Wherever a method is named below, the value is a machine-learned estimate of what it would give, not a calculation or measurement. Some random noise has been added.

Modelling Ta at an interstitial site sitting between the Ir2Si film and the Ge(110) surface (remark: an idealized interface) with ML-r²SCAN, one finds that the segregation energy (best interface site versus semiconductor bulk, negative values favour pile-up) is about -3.9 eV.
Applied to Mg substituting for Si at the Ti5Sn3/Si(001) interface (remark: an idealized interface), ML-r²SCAN gives the interface segregation energy (referenced to the dopant inside the semiconductor, negative if the best interface site attracts it) as about -2.9 eV.
The ML-r²SCAN value of the segregation energy (final minus initial energy as the dopant leaves the semiconductor interior for the best interface site) for Zn substituting for Si placed at the Nb3Ge-on-Si(111) interface (remark: an idealized interface) is -2.1 eV.
The short answer is that the ML-r²SCAN segregation energy (dopant energy at the best interface site minus that inside the semiconductor) for C at a site normally held by Si at the Gd5Si3/Si(111) interface (remark: an idealized interface) is -0.7 eV.
At the ML-r²SCAN level, the interfacial segregation energy for N at a site normally held by Si at the junction of Ir2Si and SiGe(110) (remark: an idealized interface) is about -0.2 eV.
The segregation energy (negative when the best interface site is more stable than a site inside the semiconductor) obtained with ML-r²SCAN for an interface between PdGe (MnP type) and Si(001) containing the Cl interstitial (remark: an idealized interface) is -1.9 eV.
For one N atom in place of a host Si atom located at the Si(001)/HfGe2 (C49) boundary (remark: an idealized interface), we find the ML-r²SCAN bulk-to-interface segregation energy to be -1.24 eV.
For interstitial Cr placed at the ScSn2-on-Si(110) interface (remark: an idealized interface), we find the ML-r²SCAN segregation energy (minimum dopant energy over interface sites minus its energy within the semiconductor) to be -1.10 eV.
ML-r²SCAN predicts the dopant segregation energy (positive if the dopant prefers the semiconductor interior to every interface site) for one Ta atom in an interstitial position where TaB2 (AlB2 type) meets Si(111) (remark: an idealized interface) to be -2.15 eV.
We report the ML-r²SCAN bulk-to-interface segregation energy for a substitutional Zn atom at an interface site in the Pt2Ga3 (relaxed from COD 7221119)/Si(111) stack (remark: an idealized interface) as -1.8 eV.
Within ML-r²SCAN, the interfacial dopant segregation energy for the S_Si substitutional defect at the interface between YIn3 and Si(110) (remark: an idealized interface) comes to about -2.9 eV.
For Mo on Si(110) with Pt at an interstitial site at the interface (remark: an idealized interface), we find the ML-r²SCAN solute segregation energy (energy with the dopant at its preferred interface site less that with it in the semiconductor) to be -2.4 eV.
For the segregation energy (best interface site versus semiconductor bulk, negative values favour pile-up) of one Al atom in an interstitial position sitting between the CoSi film and the SiGe(110) surface (remark: an idealized interface), ML-r²SCAN yields -2.7 eV.
According to ML-r²SCAN, the segregation energy (best interface site versus semiconductor bulk, negative values favour pile-up) for the Li interstitial at the plane of contact between a-La2O3 and Si(001) (remark: an idealized interface; a learned potential made the glass) equals -2.0 eV.
The ML-r²SCAN number for the interfacial segregation energy (energy at the preferred interface site, taking the semiconductor interior as zero) of an interstitial Pd atom sitting between the TaSi2 (CrSi2 type) film and the Ge(110) surface (remark: an idealized interface) is -2.0 eV.
The table lists the ML-r²SCAN interface segregation energy (lowest-energy interface site minus semiconductor bulk site) for C on the Ge sublattice sitting between the LaCu2 film and the Ge(110) surface (remark: an idealized interface) as -1.5 eV.
For reference, the ML-r²SCAN segregation energy (final minus initial energy as the dopant leaves the semiconductor interior for the best interface site) for a-Ga0.7La0.3O1.5 on Si(001) with one N atom in an interstitial position at the interface (remark: an idealized interface; a learned potential made the glass) is -1.4 eV.
